Output of a DFT surrogate

Calculations on hexagonal Sn<sub>6</sub>Mn<sub>6</sub>Tb (P6/mmm) with ML-r2SCAN yield a spectral extent of optical hyperbolicity of 0.00 eV. Calculations on YTiGe4 (Amm2) with ML-r2SCAN yield a spectral extent of optical hyperbolicity of 0.00 eV.